Approximate values from a learned model for possibly hypothetical materials (not simulated directly):

At the ML-r²SCAN level, the CuGa$_{2}$/c-BN(001) interface shows an interfacial energy σ of 4.31 J/m^2.

According to ML-r2SCAN+rVV10, hexagonal SrIn$_{2}$P$_{2}$(0001) covered by B1 lithium hydride (100) (remark: this method failed a lab check) has an ideal work of separation (W$_{sep}$) of 0.74 J/m^2.